These calculated values have been blurred a little, so none is exact.

Using approximate r²SCAN+rVV10 with HSE06 band edges, we find that the valence offset (film less substrate) for Pm-3m TlBr(110) on P42/mnm SnO2(110) is about 2.6 eV.
Within the approximate r2SCAN approximation, the migration barrier (within the (0 0 1) plane) for Co migration by the interstitial mechanism in AlN (P63mc, wurtzite, charge +1, unpaired electrons: 2) takes the value 1.38 eV.
Going by approximate r2SCAN, the lowest energy found relative to the nearest pair (charge +2, 4.37 Å apart) for the F–Nb complex (FO–NbTi) in tetragonal strontium titanate (#140) (remark: sensitive to the host's soft mode; the perfect host can distort, which the reference lacks) should be about -0.42 eV.
The approximate r2SCAN number for the transition level above valence band (+4/+2) of the Cl–Sc complex (ClO–ScZr) in monoclinic zirconia (#14) (remark: the host may rearrange around Cl_O–Sc_Zr(+4)) is -0.1 eV.
In the case of Pd interstitial migration in wurtzite zinc oxide (1+ charge state, unpaired electrons: 1), the migration barrier (within the (0 0 1) plane) from approximate HSE06 is 0.46 eV.
The migration barrier (along [0 0 1]) that approximate r2SCAN assigns to Mn interstitial migration in rutile tin dioxide (3+ charge state, unpaired electrons: 4) is about 0.3 eV.
Approximate HSE06 with spin–orbit coupling puts the segregation energy from the bulk for substitutional In on Si site 1 of plane 4, with 4 Si nearest neighbors, in sample 1 of an amorphous Pt<sub>0.50</sub>Si<sub>0.50</sub> contact to Si at about -0.3 eV.
For a Mo(110) contact to 1L phosphorene (remark: the sheet didn't stay whole), approximate r²SCAN+rVV10 gives the unrelaxed work of separation as about 4.39 J/m².
Approximate r2SCAN | the Zr–vacancy pair moving on the Ru sublattice in hcp ruthenium | solute-vacancy binding energy (positive if they attract) | about 0.50 eV
Note on the Si<sub>0.75</sub>Ge<sub>0.25</sub>/Si(110) heterostructure with an interfacial Ge or Si atom replaced by B (incorporated dose: 0.6x10^14 at/cm2) (remark: the alloy is an ordered stand-in): segregation energy (from the interior of Si) with approximate r2SCAN is -0.2 eV.
The approximate r2SCAN result for the segregation energy at the deepest site of Bi in Cu at 600 K is about -1.6 eV.
For the solute-vacancy binding energy (positive if they attract) for the Ta–vacancy pair moving on the Ag sublattice in fcc silver (remark: The lowest form has the vacancy as far from the guest as the definition allows, so they may repel, and be kept together only by the definition), the approximate r2SCAN value is -0.03 eV.
For the O–Si complex (OP–SiIn) in zincblende indium phosphide, the approximate HSE06 binding energy (positive if they attract) (between neutral defects) is 1.12 eV.
[approximate r2SCAN] The partition energy (inside Al0.5Ga0.5As less inside GaAs) for substitutional Mg on the Al or Ga site at the Al<sub>0.5</sub>Ga<sub>0.5</sub>As/GaAs(001) heterointerface (incorporated dose: 1.56x10^14 at/cm2) is -0.09 eV.
With approximate r²SCAN+rVV10 with HSE06 band edges, the conduction offset (film less substrate) for R-3m SrCN2(01-12) on P-3m1 SnSe2(0001) is 3.72 eV.
The short answer is that the approximate r²SCAN+rVV10 with HSE06 band edges conduction offset (film less substrate) for Na<sub>3</sub>PaF<sub>8</sub>(001) on ZnO(11-20) is about 0.39 eV.
